# Values estimated by a neural network for real and hypothetical materials (not simulated directly)

Task: estimate the ML-r²SCAN result for CdGaAsO (space group P63mc, No. 186).
Answer: maximum harvesting FOM (e_31,f)²/(ε_0ε_r) 2.25 GPa

Task: estimate the ML-r2SCAN+rVV10 and r2SCAN result for Mg2CdTeS2 (space group P-62c).
Answer: maximum harvesting FOM (e_31,f)²/(ε_0ε_r) 1.26 GPa